Estimates for ideal, clean interfaces

crystal  theory  work of separation [J/m²]
tetragonal VNi3(001)/hexagonal TaSi2(10-10)  ML-predicted r2SCAN+rVV10  4.27
tetragonal Pb2ZrTiO6(110) [perovskite (100)]/cubic CsF(100)  ML-predicted r2SCAN+rVV10  1.66